Machine-learning estimates, not calculations

3C-CSi, As atom occupying a Si lattice site next to interstitial Mn (As_Si–Mn_i) by surrogate HSE06 → binding energy E_b (energy cost of separating the pair) for (As_Si–Mn_i)[2+] from As_Si[+] + Mn_i[+] -0.43 eV
o-HfO2 [Pca21], P atom occupying a Hf lattice site next to a native O interstitial (P_Hf–O_i) by surrogate HSE06 → binding energy E_b (energy cost of separating the pair) for (P_Hf–O_i)[3−] from P_Hf[−] + O_i[2−] 0.68 eV
wurtzite AlN [P63mc], Si on Al's site next to interstitial Li by ML-estimated HSE06 → binding energy E_b (energy cost of separating the pair) for Fermi level at the conduction band minimum 1.3 eV